RT ML-estimated rigidity modulus of Co<sub>3</sub>YSr<sub>2</sub>O<sub>7</sub>: 53 GPa